ML-r2SCAN+rVV10 gives the neutral Se vacancy (V_Se) in monoclinic Mg35Se [#6] (in the selenium-rich limit) a ΔE_f of 3.19 eV.
ML-DFT-r2SCAN gives a neutral P vacancy in ScRh6P4 [R-3m] (P-rich) a ΔE_f of 2.45 eV.